Surrogate-model predictions

Compound; Symmetry; System; Theory; Remark; Result
monoclinic HfO2; -; C_Hf substitution paired with an extra, interstitial H atom; ML-HSE06; shallow levels aren't counted; CBM-referenced depth of ε(+2/+1) 5.28 eV
alpha-Al2O3; R-3c; Zr on Al's site next to interstitial Be; estimated HSE06; shallow levels aren't counted; charge transition level (0/-1) below the conduction band minimum 0.84 eV
monoclinic ZrO2; P21/c; Na on Zr's site next to interstitial vanadium (V, which isn't a vacancy); ML-estimated HSE06; shallow levels aren't counted; triple donor level (+3/+2) below E_c 4.93 eV